Predictions of a model fitted to DFT for real and hypothetical materials:

| Compound | Symmetry | Functional | Single-crystal elastic constant C44 [GPa] |
|---|---|---|---|
| TiNbCo<sub>2</sub>Sn<sub>2</sub>Rh<sub>2</sub> | P4mm, No. 99 | ML-DFT (r2SCAN) | 85.4 |
| La<sub>8</sub>CoRh<sub>2</sub>Cu | P2/m, No. 10 | ML-DFT (r2SCAN) | 14.0 |
| LiCoAsS<sub>4</sub> | Pnma, No. 62 | ML-r2SCAN+U | 25.2 |
| Ta<sub>5</sub>Co<sub>3</sub>Rh<sub>3</sub>S<sub>20</sub> | C2, No. 5 | ML-r2SCAN+rVV10 | 29.6 |
| Mg<sub>4</sub>Rh<sub>2</sub>GeAl | P-6m2, No. 187 | ML-DFT (r2SCAN) | 46.5 |
| Ti<sub>5</sub>Si<sub>2</sub>Au | I4/mcm, No. 140 | ML-DFT (r2SCAN) | 83.6 |
| CaYPd<sub>4</sub>Mg<sub>2</sub> | P-6m2, No. 187 | ML-DFT (r2SCAN) | 26.1 |
| Co<sub>2</sub>Ge<sub>3</sub>O<sub>6</sub> | P2/m, No. 10 | ML-DFT (r2SCAN) | 33.9 |
| Cs<sub>2</sub>Tb<sub>2</sub>Mn<sub>2</sub>Zn<sub>5</sub>Se<sub>4</sub>S<sub>7</sub> | I222, No. 23 | ML-r2SCAN+rVV10 | 19.9 |
| CsCeMo<sub>2</sub>O<sub>8</sub> | P-3m1, No. 164 | ML-r2SCAN+U | 9.3 |
| LaY<sub>3</sub>Ga<sub>9</sub>Cu<sub>3</sub>Pt<sub>2</sub> | P-6m2, No. 187 | ML-DFT (r2SCAN) | 53.5 |
| Rb<sub>6</sub>U<sub>3</sub>Po<sub>4</sub>Te<sub>2</sub>O<sub>24</sub> | P2<sub>1</sub>, No. 4 | ML-DFT (r2SCAN) | 22.5 |
| Zr5CTe3 | P63/mcm | ML-DFT (r2SCAN) | 58.6 |
| Pb6Y10O21 | P-1 | ML-DFT (r2SCAN) | 35.6 |
| PrCoGe<sub>3</sub> | Cmmm, No. 65 | ML-DFT (r2SCAN) | 62.4 |
| Sr2MgS3 | P-3m1 | ML-r2SCAN+rVV10 | 39.9 |
| Sc2NiRuSn4 | Amm2 | ML-DFT (r2SCAN) | 34.4 |
| BaLuNbO6 | P-31c | ML-DFT (r2SCAN) | 27.7 |
| Y<sub>2</sub>SnCl | P6<sub>3</sub>/mmc, No. 194 | ML-DFT (r2SCAN) | 42.7 |
| V<sub>3</sub>In<sub>2</sub>Bi<sub>4</sub>S<sub>18</sub> | P2<sub>1</sub>/c, No. 14 | ML-r2SCAN+rVV10 | 20.4 |
| YCo<sub>2</sub>SiC | Cmcm, No. 63 | ML-DFT (r2SCAN) | 93.7 |
| EuCo<sub>2</sub>Si<sub>2</sub> | I4/mmm, No. 139 | ML-DFT (r2SCAN) | 103.2 |
| Cu<sub>2</sub>Mg<sub>2</sub>O<sub>3</sub> | Cm, No. 8 | ML-DFT (r2SCAN) | 39.9 |
| MnCrNb<sub>4</sub>O<sub>12</sub> | P1, No. 1 | ML-r2SCAN+U | 55.2 |
| Mn<sub>2</sub>VCrFe<sub>4</sub> | I4mm, No. 107 | ML-DFT (r2SCAN) | 102.0 |
| PdPt4Au | P4/mmm | ML-DFT (r2SCAN) | 55.2 |
| TiV<sub>3</sub>Nb<sub>2</sub> | Cmmm, No. 65 | ML-DFT (r2SCAN) | 34.3 |
| Sc<sub>3</sub>HfN<sub>2</sub> | P6<sub>3</sub>/mmc, No. 194 | ML-DFT (r2SCAN) | 51.2 |
| MoNi<sub>15</sub> | I-4, No. 82 | ML-DFT (r2SCAN) | 127.9 |
| Mg6PtO8 | Fm-3m | ML-DFT (r2SCAN) | 109.8 |
| Fe8Ga2Ge | C2/m | ML-DFT (r2SCAN) | 74.7 |
| BaAu<sub>2</sub>InS<sub>4</sub> | I222, No. 23 | ML-r2SCAN+rVV10 | 13.2 |